Machine-learning estimates, not calculations

compound  theory  work per unit area to separate the interface into two free surfaces [J m-2]
orthorhombic Sr3Sn2O7 (100) on an orthorhombic Rb2Se3 (010) substrate  surrogate r2SCAN+rVV10  0.46